At the ML-HSE06 level, a TaCoSr4O8(131) slab [Cmmm, #65] (from the bulk band edges) shows an IP of 5.8 eV. At the ML-HSE06 level, the (110) surface of CaS [Fm-3m] (from the bulk band edges) shows an IP of 5.4 eV. At the ML-r2SCAN level, the (110) surface of KBa2PaO5 [Immm] (from the bulk band edges) shows an IP of 3.6 eV. According to ML-r²SCAN+U, a MoSn2O6(01-1) slab [P-1, #2] (from the bulk band edges) has an IP of 6.5 eV. According to ML-HSE06, the (100) surface of Cs2Hf3O6(O2) [P21/m] (from the bulk band edges) has an IP of 3.9 eV. According to ML-HSE06, the (100) surface of BaS9 [C2] (from the bulk band edges) has an IP of 6.0 eV. According to ML-HSE06, a (111)-oriented surface of BiScO3 (bismuth scandate) [C2/c, #15] (from the bulk band edges) has an IP of 6.1 eV. At the ML-r2SCAN level, a GaP3O9(10-10) slab [P63, #173] (from the bulk band edges) shows an IP of 10.0 eV.